Crystal; Space group; Theory; Shear modulus [GPa]
Sr4Zn4As2Ir4Pt5; R-3m, #166; ML-r2SCAN; 43.5